Calculated results with some random noise added

Task: estimate the approximate HSE06 result for the nearest-neighbour pair of substitutional N on the O site and a single Cl atom replacing O in α-Al2O3.
Answer: energy lowering upon pairing, Cl_O(+1) + N_O(0) → Cl_O–N_O(+1) 0.36 eV